FeF2 [C2/m, No. 12] was studied in ML-DFT-HSE06, where its electronic dielectric constant equals 2.3.